{"formula": "amorphous Si18Sb17Ga7Se58", "xc": "an ML model of a learned potential", "density [g/cm³]": 4.11}
{"formula": "a-As16Ge6S55Si23", "xc": "ML-HSE06", "remark": "a learned potential made the glass", "estimated gap without tail states [eV]": 2.94}
{"formula": "In4AgRh5", "sg": "P4/mmm", "xc": "ML-r2SCAN", "bulk modulus [GPa]": 170}
{"formula": "NH4PbI3", "sg": "Pnma", "xc": "ML-r²SCAN+rVV10", "hole mass [m_e]": 0.84}
{"formula": "CuRb2TeCl4O5", "sg": "I4/mmm", "xc": "ML-DD-r²SCANH with spin-orbit coupling", "estimated band gap [eV]": 3.90}
{"formula": "ThAu3In4", "sg": "P4/mmm", "case": "(110) surface", "xc": "ML-r²SCAN+rVV10", "surface energy [J/m²]": 0.99}
{"formula": "AlSb/Al0.1875In0.8125As, coherently strained to (110)-oriented GaAs", "xc": "ML-HSE06+SOC", "remark": "this method failed a lab check", "hole barrier from the first layer into the second [eV]": 0.52}
{"formula": "amorphous Co53C21La14Ta12 oxide", "xc": "ML-r²SCAN with HSE06's shift", "remark": "a learned potential made the glass; this method failed a lab check", "estimated Tauc gap [eV]": 4.40}